Calculated results with some random noise added

baddeleyite-type hafnia, magnesium-silicon pair (MgHf–SiHf) by approximate HSE06 → pair binding energy (E<sub>F</sub> = E<sub>v</sub> + E<sub>g</sub>/2, positive = bound) 0.68 eV